Learned estimates of DFT results for known or invented materials (not simulated directly)

RbScO2 (P212121), (010) surface | ML-DFT (r2SCAN) | γ$_{surf}$ 0.89 J m-2
cubic AlCoRh$_{2}$ (No. 225), single Al ↔ Co site swap, charge: 0 | ML-DFT (r2SCAN) | total energy change on exchanging the positions of two nearby atoms 0.31 eV
monoclinic Co$_{2}$NaO$_{4}$ (No. 11), $\mathrm{V_{O}}$ (q = 0), O-rich chemical potentials | ML-DFT (r2SCAN) | formation enthalpy 2.35 eV
junction between Ba$_{0.5}$Sr$_{0.5}$TiO$_{3}$ and CaHf$_{0.5}$Sn$_{0.5}$O$_{3}$, pseudomorphic on Sr$_{0.5}$Ca$_{0.5}$ZrO$_{3}$(001) | an ML model of a dielectric-dependent hybrid + spin-orbit coupling (remark: this method failed a lab check) | valence-band offset (Ba$_{0.5}$Sr$_{0.5}$TiO$_{3}$ minus CaHf$_{0.5}$Sn$_{0.5}$O$_{3}$) 1.08 eV
rhombohedral Cr$_{3}$BiMg$_{2}$Se$_{8}$ (No. 166), at T = 300 K | ML-DFT (r2SCAN) | isotope-pure lattice thermal conductivity (LTC) 6.3 W/mK
KTa0.5Nb0.5O3/KNbO3 on K0.5Na0.5Nb0.5Sb0.5O3(001) | an ML model of a dielectric-dependent hybrid + spin-orbit coupling (remark: this method failed a lab check) | conduction-band offset (KNbO$_{3}$ minus KTa$_{0.5}$Nb$_{0.5}$O$_{3}$) -0.31 eV
SiO$_{2}$/HfO$_{2}$ (amorphous, oxide dipole layer with Yb/C = 75/25) | ML-DFT (r2SCAN) (remark: a learned potential made the glass; this method failed a lab check; the HfO2 is largely crystalline) | ΔV$_{th}$ -0.264 V
glassy Hf$_{28}$Al$_{8.4}$O$_{54.1}$N$_{9.6}$ | ML-r2SCAN+rVV10 (remark: a learned potential made the glass) | modulus of elasticity 160 GPa
Ca2Nb2O7 (P21), (001) surface, from the bulk band edges | ML-DFT (r2SCAN) | E$_{vac}$ − E$_{VBM}$ 6.80 eV
Au, dilute P impurity | ML-DFT (r2SCAN) | solution energy relative to the elemental solute 1.44 eV
orthorhombic SnPbZn$_{2}$Cs$_{4}$ (No. 38) | ML-DFT (r2SCAN) | K$_{0}$ 11.5 GPa
H-terminated diamond(111)/Ta$_{2}$Ni interface | ML-DFT (r2SCAN) | interfacial energy 1.71 J m-2
triclinic Sb$_{24}$Nb$_{2}$O$_{41}$ (No. 1) | ML-DFT (r2SCAN) (remark: without LO-TO splitting) | maximum zone-center phonon frequency (no LO-TO splitting) 851 cm^-1
tetragonal SnNiCu$_{2}$Te$_{4}$ (No. 82), $\mathrm{V_{Cu}}$ (q = 0), Cu-rich chemical potentials | ML-DFT (r2SCAN) | formation enthalpy 0.28 eV
cubic KB$_{6}$ (No. 221), (100) facet | ML-DFT-PBEsol | γ$_{surf}$ 1.40 J m-2
orthorhombic NiTa$_{3}$B$_{3}$ (No. 63) | ML-DFT (r2SCAN) | room-temperature resistivity 24.9 micro-ohm cm